Surrogate-model predictions

| Compound | Space group | System | Theory | Result |
|---|---|---|---|---|
| 3C-SiC | F-43m | complex of S substituting for C and an extra, interstitial O atom | surrogate HSE06 | neutral-state association energy 0.07 eV |
| β-Ga2O3 | - | Na_Ga-Si_Ga pair | surrogate HSE06 | charge-neutral pair binding energy 3.79 eV |
| monoclinic ZrO2 | - | vacancy of Zr next to interstitial Cr | ML-predicted HSE06 | binding energy (positive if they attract) (v_Zr(-4) + Cr_i(+3) → v_Zr–Cr_i(-1)) 5.05 eV |
| ferroelectric orthorhombic HfO2 | - | Cd in place of one Hf atom next to interstitial F | ML-HSE06 | defect-pair binding energy for Cd_Hf(-1) + F_i(0) → Cd_Hf–F_i(-1) 1.11 eV |
| rhombohedral perovskite LaAlO3 | - | nearest-neighbour pair of Fe at a site normally held by La and an interstitial N atom | ML-HSE06 | binding energy of the pair in charge state +3 1.4 eV |
| diamond (C) | - | nearest-neighbour configuration of the Li interstitial and a single Ni interstitial | ML-HSE06 | binding energy with the Fermi level at mid-gap 0.8 eV |
| zincite (ZnO) | - | substitutional Ag on the Zn sublattice next to Ta at a Zn site | ML-HSE06 | binding energy with the Fermi level at the conduction band's bottom 0.76 eV |
| zinc-blende GaSb | - | complex of Ge replacing a Ga atom and a H interstitial | surrogate HSE06 | pair binding energy at total charge +2 -0.2 eV |
| wurtzite GaN | - | Mg replacing a Ga atom next to interstitial O | ML-estimated HSE06 | stabilization energy of the pair in Mg_Ga(-1) + O_i(-2) → Mg_Ga–O_i(-3) -0.62 eV |
| hexagonal La2O3 | - | nearest-neighbor pair of a Ta_La substitution and C in place of one O atom | ML-HSE06 | binding energy (Fermi level at the conduction band's bottom) 0.51 eV |
| bixbyite Sc2O3 | - | Cu atom occupying a Sc site next to a Fe atom occupying a Sc site | surrogate HSE06 | binding energy of the +2 complex 0.4 eV |
| diamond-cubic Ge | Fd-3m | F interstitial paired with interstitial Na | ML-estimated HSE06 | complex binding energy, F_i(-1) + Na_i(+1) → F_i–Na_i(0) 0.53 eV |
| zinc-blende GaAs | F-43m | Cl_As-F_i complex | ML-estimated HSE06 | binding energy (positive if they attract) (Cl_As(+2) + F_i(-1) → Cl_As–F_i(+1)) 1.15 eV |
| crystalline InGaZnO4, with Ga and Zn ordered in rows | - | Hf_Zn-Zn_Ga pair | surrogate HSE06 | binding energy (Fermi level at mid-gap) 0.79 eV |
| diamond cubic Si | Fd-3m | Pd-on-Si substitution immediately neighbouring Ag substituting for Si | surrogate HSE06 | binding energy (positive if they attract) (between neutral defects) 1.58 eV |
| orthorhombic Si2N2O | - | I on O's site next to O on Si's site | ML-HSE06 | binding energy of the +1 complex 2.55 eV |